Surrogate-model predictions

Formula & Space group & System & Functional & Remark & Transition level above valence band (-1/-2) [eV] \\
\hline
monoclinic hafnia & P21/c & Hf_i–V_O pair & surrogate HSE & shallow levels aren't counted & 5.24 \\
monoclinic zirconium dioxide & P21/c & W_Zr–Ti_Zr pair & ML-predicted HSE & shallow levels aren't counted & 4.93 \\